Estimates, from a fitted model

For each compound: ML-estimated isotropic shear modulus [GPa]; ML-estimated Debye temperature θ_D [K]; ML-estimated melting point [kelvins]
IrAlCu$_{2}$ (Fm-3m) | 78 360 1566
Ba$_{0.42}$Ni$_{4}$Sb$_{8.8}$Sn$_{3.2}$ (Im-3) | 43.3 260 1042
Co$_{3}$N | 78 430 1312
Gd$_{3}$NbSe$_{3}$O$_{4}$ | 44.1 290 1834
Sn$_{4}$Ge$_{3}$ | 29.5 250 652
Ni$_{3}$AlC (Pm-3m) | 68 340 1483
Rb$_{6}$Zr$_{3}$B$_{2}$S$_{12}$ | 13.7 210 1189
Eu$_{2}$BeO$_{4}$ | 67 420 2050
TiNbAl | 63 400 1870
AlAs3H12O15 | 17.9 380 614
Na$_{2}$AsS$_{2}$ (P2$_{1}$2$_{1}$2$_{1}$) | 12.6 260 793
SiC$_{1.017}$Ag$_{0.0015}$B$_{0.0135}$ | 182 1100 2682
ZrCoMo | 55 320 1692
NbW$_{2}$ | 101 340 3091
Ti2Zr2.25Er0.75 | 35.6 270 1604
In$_{0.25}$Mg$_{0.75}$ | 17.7 280 827